Machine-learning estimates, not calculations

One Be atom in place of a host In atom and one N atom in place of a host O atom side by side in cubic In2O3 was studied in surrogate HSE06, where its defect-pair binding energy for Be_In(0) + N_O(+4) → Be_In–N_O(+4) equals 2.97 eV.
Within ML-predicted HSE06, iodine in place of one antimony atom next to titanium at a gallium site in zinc-blende GaSb (F-43m) is found to have a binding energy of the pair in charge state +3 of -0.39 eV.
A Nb atom occupying a Ga site paired with Sc in place of one Ga atom in wurtzite GaN was studied in ML-estimated HSE06, where its charge-conserving binding energy for Nb_Ga(0) + Sc_Ga(0) → Nb_Ga–Sc_Ga(0) equals 0.22 eV.
Within ML-predicted HSE06, Cr at an interstitial site in the first coordination shell of a single N atom replacing O in HfO2 (Pca21) is found to have a binding energy (positive if they attract) (N_O(+2) + Cr_i(+3) → N_O–Cr_i(+5)) of -0.17 eV.
Within ML-estimated HSE06, carbon at an oxygen site beside arsenic on the zirconium site in monoclinic ZrO2 (P21/c) is found to have a binding energy evaluated at the host's own trapped hole's level of -0.27 eV.
Within surrogate HSE06, Sn on Mo's site next to interstitial Cu in bulk 2H-MoS2 is found to have an association energy for Sn_Mo(-2) + Cu_i(+1) → Sn_Mo–Cu_i(-1) of 1.08 eV.
A tungsten atom occupying a gallium site beside beryllium at a gallium site in beta-Ga2O3 (C2/m) was studied in surrogate HSE06, where its binding energy (positive if they attract) (Be_Ga(-1) + W_Ga(+1) → Be_Ga–W_Ga(0)) equals 0.51 eV.
Within ML-estimated HSE06, a N atom occupying an O site beside Ca on the Ti site in tetragonal SrTiO3 is found to have a binding energy of the 0 complex of 0.34 eV.